# Properties predicted by machine learning for real and hypothetical materials

* TlBiPS<sub>5</sub> (C2/m): ML-r2SCAN+rVV10 shifted to the HSE06 gap n<sub>∞</sub> 2.67
* Mg<sub>6</sub>Ba<sub>5</sub>Sn (Immm): ML-r²SCAN spectral reflectance R(λ) at 633 nm 54.1 %
* BaLa<sub>2</sub>Y<sub>2</sub>O<sub>7</sub> (P4<sub>2</sub>/mnm): ML-r²SCAN zero-point vibrational energy (ZPVE) 48.5 meV atom⁻¹
* Ag<sub>2</sub>HgS<sub>2</sub> (Pbcm): ML-r2SCAN+rVV10 V/N 21.7 Å³ per atom
* Fe<sub>12</sub>V<sub>2</sub>Si<sub>7</sub> (P-6): ML-r²SCAN crystallographic density D<sub>x</sub> 6.56 g/cc
* OsWMoO<sub>6</sub> (P-31c): ML-r²SCAN m<sub>h</sub>* (ab plane) 1.52 m_e
* BaCaMgSbP (Cmc2<sub>1</sub>): ML-r2SCAN+rVV10 F<sub>vib</sub>(600 K) -170 meV atom⁻¹
* LaPdSbO<sub>6</sub> (P312): ML-HSE06 birefringence magnitude 0.270